Learned estimates of DFT results for real and hypothetical materials (not calculations).

[ML-DFT (r2SCAN)] Li3ScCuF10 (space group P2/c, #13): distance to the next conduction band of its spin = 0.02 eV
[ML-r2SCAN+U+rVV10] BaMn2V2O8 (space group I41/acd): distance to the next conduction band of its spin = 0.00 eV
[ML-DFT (r2SCAN)] Sr3MgIrO6 (space group C2/c, #15): distance to the next conduction band of its spin = 0.00 eV
[ML-DFT (r2SCAN)] Be2CrAg2O2F5 (space group P2_1, #4): distance to the next conduction band of its spin = 0.74 eV
[ML-r2SCAN+U] Sr3Ti2MnAs2O10 (space group Cc): distance to the next conduction band of its spin = 0.10 eV
[ML-r2SCAN+U] Li9MnFe6(PO4)8 (space group Pm, #6): distance to the next conduction band of its spin = 0.08 eV
[ML-DFT (r2SCAN)] Fr2RbZr3Co3S9 (space group P2_1/m, #11): distance to the next conduction band of its spin = 0.03 eV
[ML-r2SCAN+U] Li4Ti2V3O10 (space group P-1, #2): distance to the next conduction band of its spin = 0.12 eV